Estimates, from a fitted model

For each compound: ML-estimated bulk modulus [GPa]; ML-estimated shear modulus [gigapascals]; ML-estimated thermal conductivity [W/(m K)]
STeO4 = 36.5 19.7 2.18
KBTi3O8 = 125 59 2.34
EuPt3S4 = 112 35.4 3.31
O0.75Mn0.25 = 26.4 17.2 5.00
Ta0.65W0.35 = 233 85 52
Fe2Te2O7 = 69 34.7 2.73
Ni2Mo3C0.69N0.31 [P4132] = 332 131 8.8
SrBi6H2O11 = 46.5 23.2 0.92
Ti2GaSi = 125 75 22.6
ErIrGe = 152 71 8.4
beryllium arsenide = 83 55 16.2
YZrI = 43.0 24.2 4.20
Cr0.97V0.03Se2 = 42.1 25.6 5.4
Ca3As4Rh2 = 67 36.2 9.9
TeS = 17.0 12.4 1.91
InCO3 = 96 37.4 4.94
Sr2.99Mg0.01Fe1.96Al0.04Si3O12 [Ia-3d] = 142 79 5.5
Sc5SiB2 = 94 64 6.0
VNO = 119 62 9.5
Y0.992La0.008As0.99P0.01O4 = 142 60 9.7
Ti0.15V0.85 = 147 43.2 17.9
Ca3Fe2(VO4)3 = 143 73 3.81
Cs2TaO4 = 32.2 12.9 1.11
EuB4 [P4/mbm, no. 127] = 143 111 17.2
P5N6 = 82 69 36.4
SrSiF6 = 52 26.9 2.68
AgNi2Te4 = 67 20.8 11.0
VS0.93Te0.08 = 110 68 4.61
CePt6Ge4 [P-6m2, no. 187] = 163 48.9 8.4
Cd2Re2S7 = 66 29.3 2.93
LiLu(CO3)2 = 84 42.2 3.63
Y3Sn = 53 32.4 5.6